CaCu₂Ga (R3̄m) / ML-r²SCAN / N(EF): 0.395 per eV per atom
Y₃PdGa₃I₂ (P6̄2m) / ML-r²SCAN / N(EF): 0.354 per eV per atom
Rh₆CuZn (C2/m) / ML-r²SCAN / N(EF): 0.90 per eV per atom
CrZnGa (Cmcm) / ML-r²SCAN / N(EF): 0.250 per eV per atom
Fe₂Ir₂As (Immm) / ML-r²SCAN / N(EF): 0.529 per eV per atom
Mg12Be9Sn3Pd4F8 (Pm) / ML-r²SCAN / N(EF): 0.125 per eV per atom
LiNi₃Ga (Pnma) / ML-r²SCAN / N(EF): 0.564 per eV per atom
LaNiGe₂Y (Amm2) / ML-r²SCAN / N(EF): 0.516 per eV per atom
WPd7 (Imm2) / ML-r²SCAN / N(EF): 0.663 per eV per atom
W6MoSn (Pm-3) / ML-r²SCAN / N(EF): 0.442 per eV per atom
SnP6 (R3m) / ML-r²SCAN / N(EF): 0.140 per eV per atom
La₂Fe₄Ge₃P (P4̄m2) / ML-r²SCAN / N(EF): 0.484 per eV per atom
Ba4BiGe3 (Pmm2) / ML-r²SCAN / N(EF): 0.283 per eV per atom
Y₄Ga₆FeNi₆Rh₅ (Immm) / ML-r²SCAN / N(EF): 0.471 per eV per atom
Y₆Zn₄Ir₅Ru (P6₃mc) / ML-r²SCAN / N(EF): 0.461 per eV per atom
Ba₂AgRhO₆ (P2₁/c) / ML-r²SCAN / N(EF): 0.347 per eV per atom
La2ScSi3Au3 (C2/m) / ML-r²SCAN / N(EF): 0.338 per eV per atom
Cr2TaW6 (C2/m) / ML-r²SCAN / N(EF): 0.425 per eV per atom
Sr₂YPd₂ (P4/mbm) / ML-r²SCAN / N(EF): 0.618 per eV per atom
Y₈Mg₃CS₄ (Fm3̄m) / ML-r²SCAN / N(EF): 0.501 per eV per atom
Ba₃Hf₃Mg₂Cu₅ (P3m1) / ML-r²SCAN / N(EF): 0.698 per eV per atom
V₅Cu (Cmmm) / ML-r²SCAN / N(EF): 0.94 per eV per atom
La2SbS5 (Pbam) / ML-r²SCAN+rVV10 / N(EF): 0.235 per eV per atom
Y3Sc3Zn8 (Immm) / ML-r²SCAN / N(EF): 0.673 per eV per atom
SrCaRu4In2 (P-6m2) / ML-r²SCAN / N(EF): 0.562 per eV per atom
Ta2V2C3 (C2/m) / ML-r²SCAN / N(EF): 0.470 per eV per atom
LaInSn₃ (I4mm) / ML-r²SCAN / N(EF): 0.475 per eV per atom
Y₆Fe₉Ni₈Sn₃Ir₄ (P4̄m2) / ML-r²SCAN / N(EF): 0.595 per eV per atom
Ti₃Zn₁₂Co₉N₄ (R3) / ML-r²SCAN / N(EF): 0.325 per eV per atom
YPd₃Bi (Imma) / ML-r²SCAN / N(EF): 0.358 per eV per atom
Y₂Au₄ZnGe₃ (P4̄m2) / ML-r²SCAN / N(EF): 0.312 per eV per atom
CaLaRh2Al4 (Amm2) / ML-r²SCAN / N(EF): 0.477 per eV per atom